Q: What does ML-r2SCAN meta-GGA give for K$_{8}$TiBi$_{2}$MgO$_{12}$ in P2?
A: The rigidity modulus is 32.3 GPa.

Task: estimate the ML-r2SCAN meta-GGA result for BaOs$_{2}$B in Cmcm.
Answer: rigidity modulus 41.2 GPa

Q: What does ML-r2SCAN meta-GGA give for Zr$_{2}$AgZn$_{3}$ in R$\bar{3}$m?
A: The rigidity modulus is 62 GPa.

Q: What does ML-r²SCAN+rVV10 give for Y$_{2}$TeSe in R3m?
A: The rigidity modulus is 44.2 GPa.